Surrogate-model predictions

With surrogate r2SCAN+rVV10, we obtain for R-3m B6P(10-11) on F-43m SiC(110) a work of separation of 4.63 J/m².

With surrogate r2SCAN+rVV10, we obtain for Pmc21 InGaN2(100) [wurtzite (11-20)] on P213 RuSi(110) a work of separation of 2.71 J/m².

With surrogate r2SCAN+rVV10, we obtain for a B35 CoSn(20$\bar{2}$1)/orthorhombic BiInO$_{3}$(010) junction (remark: this method failed a lab check: work of separation) a work of separation of 1.27 J/m².

With surrogate r2SCAN+rVV10, we obtain for an A15 Nb$_{3}$Te(110)/cubic PdCu$_{3}$(110) junction a work of separation of 4.48 J/m².

With surrogate r2SCAN+rVV10, we obtain for a hexagonal TiB$_{2}$(0001)/tetragonal Zr$_{3}$GeO$_{8}$(001) junction (remark: this method failed a lab check: work of separation) a work of separation of 4.58 J/m².

With surrogate r2SCAN+rVV10, we obtain for a Fe2P-type Pd$_{2}$Si(10$\bar{1}$0)/cubic Nb$_{3}$Pt(110) junction a work of separation of 4.13 J/m².

Calculations on a marcasite-type NiSb$_{2}$(101)/B2 TmTl(111) junction with surrogate r2SCAN+rVV10 yield a work of separation of 2.03 J/m².

Calculations on a hexagonal Mg(0001)/corundum-type Cr$_{2}$O$_{3}$(01$\bar{1}$2) junction with surrogate r2SCAN+rVV10 (remark: this method failed a lab check: work of separation) yield a work of separation of 1.86 J/m².

With surrogate r2SCAN+rVV10, we obtain for a face-centered cubic Au(110)/yellow TlI(111) junction (remark: this method failed a lab check: work of separation) a work of separation of 0.79 J/m².

Calculations on Im-3m Ta(110) on P212121 BaSiO3(001) with surrogate r2SCAN+rVV10 (remark: this method failed a lab check: work of separation) yield a work of separation of 1.22 J/m².

Calculations on a L12 ScRh$_{3}$(100)/hexagonal Ru(10$\bar{1}$1) junction with surrogate r2SCAN+rVV10 yield a work of separation of 5.21 J/m².

With surrogate r2SCAN+rVV10, we obtain for a monoclinic BaBiO$_{3}$(10$\bar{1}$)/tetragonal InGaAs$_{2}$(100) [zincblende (110)] junction a work of separation of 1.7 J/m².

Calculations on a tetragonal Sn(110)/monoclinic BaBiO$_{3}$(10$\bar{1}$) junction with surrogate r2SCAN+rVV10 (remark: this method failed a lab check: work of separation) yield a work of separation of 1.8 J/m².

With surrogate r2SCAN+rVV10, we obtain for a bct In(101)/trigonal AgScSe$_{2}$(0001) junction (remark: this method failed a lab check: work of separation) a work of separation of 1.24 J/m².

With surrogate r2SCAN+rVV10, we obtain for R-3m PdCoO2(01-12) on Cmcm ZrSi2(021) a work of separation of 2.39 J/m².

Calculations on a rhombohedral RbPrSe$_{2}$(10$\bar{1}$4)/orthorhombic Ca$_{3}$SiO(100) junction with surrogate r2SCAN+rVV10 yield a work of separation of 0.67 J/m².

Calculations on a body-centered cubic Nb(110)/orthorhombic ZnSiN$_{2}$(010) junction with surrogate r2SCAN+rVV10 (remark: this method failed a lab check: work of separation) yield a work of separation of 3.05 J/m².

With surrogate r2SCAN+rVV10, we obtain for an antifluorite Ir$_{2}$P(100)/defect chalcopyrite ZnAl$_{2}$Se$_{4}$(100) junction (remark: this method failed a lab check: work of separation) a work of separation of 1.71 J/m².

Calculations on a cubic Yb(111)/tetragonal Sn(100) junction with surrogate r2SCAN+rVV10 yield a work of separation of 1.88 J/m².

Calculations on Ga(010) on C(111) (diamond structure) with surrogate r2SCAN+rVV10 (remark: this method failed its lab check) yield a work of separation of 1.09 J/m².

With surrogate r2SCAN+rVV10, we obtain for a β-Co(110)/monoclinic Ni$_{3}$Sn$_{4}$(100) junction a work of separation of 3.42 J/m².

With surrogate r2SCAN+rVV10, we obtain for a rhombohedral Pd$_{20}$Te$_{7}$(11$\bar{2}$0)/rhombohedral Ni$_{3}$S$_{2}$(21$\bar{3}$1) junction a work of separation of 1.44 J/m².

With surrogate r2SCAN+rVV10, we obtain for a cubic ZnAl$_{2}$O$_{4}$(110)/tetragonal BaTiO$_{3}$(110) junction a work of separation of 2.82 J/m².

Calculations on a face-centered cubic Pb(100)/trigonal HfS$_{2}$(0001) junction with surrogate r2SCAN+rVV10 (remark: this method failed a lab check: work of separation) yield a work of separation of 0.45 J/m².